About these data: all values are estimated by a machine-learned model of the named method and are neither calculated nor measured. Some random noise has been added.

For the work of separation (relaxed, with the impurity staying on whichever surface gives the lower energy) of the TiN(001)/rock salt-type MgO(110) interface after the addition of C at a coverage of 0.44 ML (remark: this method failed a lab check: a work of adhesion's change between two substrates), surrogate r2SCAN+rVV10 yields about 1.1 J/m2.
Density functional theory with surrogate r2SCAN+rVV10 puts the separation energy per unit area (after relaxation, impurity kept on the side that minimizes the energy) for CuAu(101) in contact with CrB-type TaB(111) across an interface containing an amount of H equivalent to 0.21 ML (remark: this method has passed no lab check, and failed one on pairs that react) at about 2.8 J/m2.
We report the surrogate HSE06 interstitial detachment energy (cost of moving the added interstitial far from the cluster, all species neutral) for Si containing a single Cu interstitial attached to the vacancy-dopant cluster In3V as 1.6 eV.
The value we adopt for the surrogate r2SCAN segregation energy (best interface site versus semiconductor bulk, negative values favour pile-up) of N substituting for Ge at the boundary between Ge(001) and a film of amorphous La2O3 (remark: an idealized interface; a learned potential made the glass) is -1.6 eV.
For silicon containing an interstitial H atom attached to the dopant-decorated vacancy Mg3V (remark: all defects neutral), surrogate HSE06 gives the stepwise interstitial binding energy as about 2.1 eV.
For the bulk-to-interface transfer energy (dopant energy at the best interface site minus that in the semiconductor) of interstitial Co at the junction of Sn and SiGe(110) (remark: an idealized interface), surrogate r2SCAN yields -1.04 eV.
We report the surrogate r2SCAN segregation energy per dopant atom for an interface between YPb2 and SiGe(110) containing one Be atom in place of a host Si atom (remark: an idealized interface) as -1.2 eV.
As for a single Pt interstitial placed at the Hf5Ge3-on-Si(110) interface (remark: an idealized interface), the bulk-to-interface transfer energy (dopant energy at the best interface site minus that in the semiconductor) with surrogate r2SCAN comes out at -3.1 eV.
For a complex of substitutional Cu on the Si site and a single Ru atom replacing Ge at nearest-neighbour separation in SiGe (F-43m) (remark: all defects neutral), surrogate HSE06 gives the pair binding energy as 0.56 eV.
The pair binding energy (energy of the isolated neutral defects minus that of the neutral pair) for zinc-blende ZnSe with one Cu atom in an interstitial position sitting right next to O at a site normally held by Se, according to surrogate HSE06, is 0.6 eV.
Surrogate HSE06 puts the pair dissociation energy (energy needed to split the neutral pair into isolated neutral defects) for a defect pair in SiGe (F-43m) with Al at a site normally held by Ge next to Re occupying one Ge site at 0.20 eV.
The trap binding energy (last interstitial only, all species neutral, positive if trapped) obtained with surrogate HSE06 for a vacancy with two C on neighbouring lattice sites in silicon with the Ru interstitial attached is 3.58 eV.
